All results below come from a machine-learned surrogate that estimates what the named method would give; none is a calculation or measurement. Some random noise has been added.

Q: What is the estimated HSE06 neutral-interstitial binding energy for one silver atom in an interstitial position trapped by the Al2V cluster in diamond cubic silicon (Fd-3m)? A: 3.24 eV.
The estimated HSE06 result for the trap binding energy (last interstitial only, all species neutral, positive if trapped) of a vacancy decorated with four Be on adjacent substitutional sites in Si (silicon) with a single sodium interstitial attached is 2.9 eV.
With estimated HSE06, the binding energy of the complex (> 0 is attractive) for neutral defects for Au on Ge's site next to Ba on Ge's site in zinc-blende SiGe (F-43m, an ordered alloy) is 1.0 eV.
Estimated HSE06 | a Ga_Si-Bᵢ pair in Si | binding energy (positive if they attract) (between neutral defects) | 1.7 eV
Note that the estimated HSE06 total vacancy-dopant binding energy for a monovacancy with one Te and two Zn substituted in its first shell in Ge (germanium) (remark: all defects neutral) is 4.6 eV.
For the pair binding energy (neutral defects, energy released on pairing) of the Mn_{i}–Zn_{i} complex in Si, estimated HSE06 yields about 1.0 eV.
[estimated HSE06] The trapping energy (energy released when the neutral cluster binds one more neutral interstitial) for one vanadium atom in an interstitial position added to a vacancy with one B on neighbouring lattice sites in diamond cubic Si is 4.1 eV.
